Machine-learning estimates, not calculations

formula & symmetry & system & functional & result \\
\hline
wurtzite GaN & P63mc & F on N's site next to La on Ga's site & ML-HSE06 hybrid DFT & complex binding energy (positive = bound) for n-type limit, E_F = E_c 1.1 eV \\
rutile tin dioxide & - & complex of a substitutional Mn impurity at the Sn site and a substitutional Si impurity at the Sn site & estimated HSE06 hybrid DFT & complex binding energy (positive = bound) for (Mn_Sn–Si_Sn)^{-} from Mn_Sn^{-} + Si_Sn^{0} 0.17 eV \\